Approximate values from a learned model:

Calculations on the (110) surface of Hf$_5$Ta$_9$C$_3$N$_{13}$ in I$\bar{4}$3m, #217 with an ML model of the study of adsorption in HSE06 (starting from r2SCAN's structures) yield an adsorption energy E$_{ads}$ of NH$_3$ calculated with the HSE06 hybrid functional of -1.49 eV.
Calculations on the (100) surface of ZrCu4La in F-43m with ML-RPBE yield a DFT (RPBE) adsorption energy for O* of -2.29 eV.
With an ML model of the study of adsorption in HSE06+D4 (starting from r2SCAN's structures), we obtain for the (100) surface of CaY2Cu9 in P4/mmm a H adsorption energy (HSE06+D4) of -0.85 eV.
With ML-RPBE, we obtain for the (102) surface of Ti2MoZn in P4/mmm a DFT (RPBE) adsorption energy for S* of -3.05 eV.
Calculations on the (0001) surface of CaLa2Te3 in P-3m1 with an ML model of the study of adsorption in HSE06 (starting from r2SCAN's structures) yield an adsorption energy E$_{ads}$ of CO calculated with the HSE06 hybrid functional of -0.93 eV.
With ML-DFT-r2SCAN, we obtain for the (12$\bar{3}$2) surface of HgAuTe$_5$ in R3m, #160 a F adsorption energy (r2SCAN) of 0.22 eV.
With an ML model of the study of adsorption in HSE06 (starting from r2SCAN's structures), we obtain for the (110) surface of Ti12ZnGa3 in P4/mmm a DFT-HSE06 adsorption energy of atomic oxygen of -3.29 eV.
Calculations on the (201) surface of Gd$_{10}$In$_{13}$Pt$_4$Au in Pbam, #55 with ML-RPBE yield a CH$_3$ adsorption energy (RPBE) of 0.48 eV.
With ML-DFT-r2SCAN, we obtain for the (10$\bar{1}$4) surface of TeYC$_2$ in R$\bar{3}$m, #166 a H adsorption energy (r2SCAN) of -0.24 eV.
Calculations on the (2$\bar{1}$$\bar{1}$9) surface of TiSiSn in R3, #146 with ML-DFT-r2SCAN yield a F adsorption energy (r2SCAN) of -1.80 eV.
With ML-DFT-r2SCAN, we obtain for the (110) surface of Y$_2$Zr$_3$Ge$_4$ in Pnma, #62 a H adsorption energy (r2SCAN) of -1.23 eV.
Calculations on the (11$\bar{2}$0) surface of Na$_2$Li$_2$MnIn$_2$Te$_4$ in R3m, #160 with ML-RPBE yield a DFT (RPBE) adsorption energy for N* of 1.46 eV.
Calculations on the (010) surface of Co$_2$BeIr in Cmcm, #63 with ML-DFT-r2SCAN yield an O adsorption energy (r2SCAN) of -0.53 eV.
With an ML model of the study of adsorption in HSE06+D4 (starting from r2SCAN+rVV10's structures), we obtain for the (001) surface of Na$_3$TlO$_2$ in Pnma, #62 an adsorption energy E$_{ads}$ of CO calculated using HSE06 with the D4 dispersion correction of -0.71 eV.
Calculations on RaY2O4 (1 0 2) in P21/m with ML-RPBE yield a CH$_3$ adsorption energy (RPBE) of 1.59 eV.
Calculations on the (101) surface of AgSb$_2$P in P4mm, #99 with an ML model of the study of adsorption in HSE06+D4 (starting from r2SCAN's structures) yield a H adsorption energy (HSE06+D4) of -0.29 eV.